BeHfO3 in R-3c was studied in ML-r²SCAN, where its mean electron mass equals 0.97 m_e.